{"formula": "(11-20) rhombohedral InGaAsP surface", "sg": "R3m", "xc": "ML-r2SCAN+rVV10", "VBM depth below vacuum [eV]": 5.18}
{"formula": "In3AlO6", "sg": "R-3", "case": "Mg on In's site", "xc": "ML-r2SCAN with HSE06 band edges", "remark": "further charges may be stable", "acceptor ionization energy (0/-1) [eV]": 1.08}
{"formula": "Mg5Se4S", "sg": "P3m1", "case": "Se vacancy, in the growth that favours it most", "xc": "ML-r2SCAN+rVV10 with HSE06 band edges", "remark": "further charges may be stable", "midgap formation energy [eV]": 1.08}
{"formula": "In0.3125Ga0.6875As0.3125Sb0.6875/In0.625Al0.125Ga0.25As heterojunction on a (001) InP substrate", "xc": "ML-HSE06 with spin–orbit coupling", "remark": "this method failed a lab check", "ΔEv (In0.3125Ga0.6875As0.3125Sb0.6875 relative to In0.625Al0.125Ga0.25As) [eV]": 0.76}
{"formula": "(01-15) rhombohedral NaSbF6 surface", "sg": "R-3m", "xc": "ML-r2SCAN+rVV10", "E_surf [J/m2]": 0.22}
{"formula": "(11-26) rhombohedral HgIn4P4Se surface", "sg": "R3m", "xc": "ML-r²SCAN", "E_surf [J/m2]": 0.70}
{"formula": "cubic Mg6GeO8", "sg": "Fm-3m", "xc": "ML-HSE06", "optical dielectric constant": 2.91}
{"formula": "a-Ge–Si–Te (22 at.% Ge, 20 at.% Si and 58 at.% Te)", "xc": "ML-r2SCAN+rVV10", "remark": "a learned potential made the glass", "elastic modulus [GPa]": 22.1}
{"formula": "tetragonal scandium titanium nitride (Sc4TiN5)", "sg": "I4/m", "xc": "ML-r²SCAN", "ħω_p [eV]": 4.02}
{"formula": "tetragonal Ba3Nd2O5I2", "sg": "I4/mmm", "xc": "ML-HSE06", "remark": "4f levels left out", "predicted bandgap [eV]": 4.62}
{"formula": "CuInCr4Se8", "sg": "F-43m", "case": "Cu and In on each other's sites, charge: 0", "xc": "ML-r²SCAN", "formation energy of a close antisite pair [eV]": 0.62}
{"formula": "monoclinic bismuth thorium oxide (Bi2ThO5)", "sg": "C2/m", "case": "(110) surface", "xc": "ML-r²SCAN", "E_surf [J/m2]": 0.47}
{"formula": "perovskite CdTiO3", "sg": "Pnma", "xc": "ML-r²SCAN", "low-frequency dielectric constant": 163}
{"formula": "(110) orthorhombic Ba2SrZr3Al4O15 surface", "sg": "Fddd", "xc": "ML-r2SCAN+rVV10", "VBM depth below vacuum [eV]": 5.77}
{"formula": "GaP0.875As0.125/GaP0.5As0.5 heterojunction on a (001) GaP substrate", "xc": "ML-HSE06 with spin–orbit coupling", "remark": "this method failed a lab check", "ΔEv (GaAs0.125P0.875 relative to GaAs0.5P0.5) [eV]": -0.29}
{"formula": "triclinic lithium vanadium chromium boride (LiV3Cr2B10)", "sg": "P-1", "xc": "ML-PBEsol", "electrical resistivity at 300 K [μΩ cm]": 30.5}
{"formula": "Hf3Ca–a-SiO2 interface", "xc": "ML-r²SCAN", "remark": "a learned potential made the glass; this method failed a lab check", "effective work function [eV]": 2.99}
{"formula": "Zn2Au13", "sg": "P-1", "case": "neutral Zn vacancy, Zn-rich", "xc": "ML-r²SCAN", "formation energy E_f [eV]": 0.70}
{"formula": "hexagonal tungsten telluride (WTe2)", "sg": "P-6m2", "case": "Te-on-W antisite (TeW)", "xc": "ML-r2SCAN+rVV10 with HSE06 band edges", "remark": "further charges may be stable", "acceptor ionization energy (0/-1) [eV]": 0.80}
{"formula": "trigonal Ti3RuRh2 intermetallic", "sg": "P-31m", "xc": "ML-r²SCAN", "αV/3 at room temperature [ppm/°C]": 8.4}
{"formula": "kesterite Ag2ZnSiSe4", "xc": "ML-HSE06", "remark": "without LO-TO splitting", "highest-frequency Γ mode without LO–TO splitting [cm-1]": 405}
{"formula": "amorphous Ge7Te56Se37", "xc": "ML-r2SCAN with HSE06's shift", "remark": "a learned potential made the glass; this method failed a lab check", "predicted Tauc gap [eV]": 0.72}
{"formula": "orthorhombic ScZr2O4N", "sg": "Cmcm", "case": "N_Sc–Sc_N double antisite, charge: 0", "xc": "ML-r²SCAN", "formation energy of a close antisite pair [eV]": 9.36}
{"formula": "Ti2Ga/InAlAs2(001) Schottky junction", "xc": "ML-r²SCAN", "interfacial energy [J/m2]": 0.28}
{"formula": "orthorhombic SrAu2GeS4", "sg": "I222", "xc": "ML-HSE06", "predicted bandgap [eV]": 1.56}
{"formula": "tetragonal mercury zinc telluride (HgZn4Te5)", "sg": "I-4", "case": "(132) surface", "xc": "ML-r2SCAN+rVV10", "E_surf [J/m2]": 0.41}
{"formula": "MnPdCu6", "sg": "P-6m2", "xc": "ML-r²SCAN", "modulus of rigidity (G) [GPa]": 54}
{"formula": "monoclinic magnesium zinc cadmium telluride (MgZn2Cd2Te5)", "sg": "C2", "xc": "ML-r²SCAN", "r2SCAN electronic dielectric constant": 6.99}
{"formula": "Fd-3m LaRh2(110) on R3m GeTe(11-20)", "xc": "ML-r2SCAN+rVV10", "remark": "this method failed a lab check", "work of separation (WoS) [J/m2]": 2.55}
{"formula": "a-Ge–As–Te–Se (43 at.% Ge, 17 at.% As, 32 at.% Te and 8 at.% Se)", "xc": "ML-r2SCAN with HSE06's shift", "remark": "a learned potential made the glass; this method failed a lab check", "predicted Tauc gap [eV]": 0.46}
{"formula": "amorphous tantalum aluminum boron magnesium oxide (Al/(Ta+Al+B+Mg) = 0.28, B/(Ta+Al+B+Mg) = 0.26, Mg/(Ta+Al+B+Mg) = 0.14)", "xc": "ML-r2SCAN+rVV10", "remark": "a learned potential made the glass", "mass per unit volume [g/cc]": 4.96}
{"formula": "Ag2SnTe3", "sg": "Imm2", "case": "(010) surface", "xc": "ML-RPBE", "N adsorption energy (RPBE) [eV]": 2.41}